Surrogate-model predictions

{"compound": "Na(111) on a HfRu(111) substrate", "method": "surrogate r²SCAN+rVV10", "work of separation (WoS) [J/m2]": 1.57}